Neural-network predictions for real and hypothetical materials (not calculations):

Crystal; Space group; Functional; Bulk modulus K [GPa]
ordered Ca0.75Ba0.25O2; #3; ML-r2SCAN; 86
HfPd2Zn2; #15; ML-LDA; 167
Sr7Ca7Zn8Sn26; #83; ML-r2SCAN; 45.5
Na2Th5N7; #12; ML-r2SCAN; 114
Li2Ca3Cu4Si3Te3S9; #2; ML-r2SCAN; 44.5
CaBi2O4; #1; ML-r2SCAN+rVV10; 38.2
TbCoSn; #99; ML-r2SCAN; 78
CaAl3Cl12; #2; ML-r2SCAN; 8.0
Y2CoOs3Ge4; #115; ML-r2SCAN; 157
CuAsTeSe; #14; ML-r2SCAN; 21.9
PdSiO; Pca21; ML-r2SCAN; 148
Cu2Al; #164; ML-r2SCAN; 145
Dy2Sr3P7; #189; ML-r2SCAN; 61
NaGaOW; #36; ML-r2SCAN+rVV10; 89
LaY4Al2; #166; ML-r2SCAN; 47.9
Tm9AsP2S6; #71; ML-r2SCAN; 101